Estimates for ideal, clean interfaces

When Pm-3m Sc3InN(110) on P-3m1 HfS2(0001) is calculated with ML-r2SCAN+rVV10 (remark: this method failed a lab check: work of separation), the separation work is 1.6 J m⁻².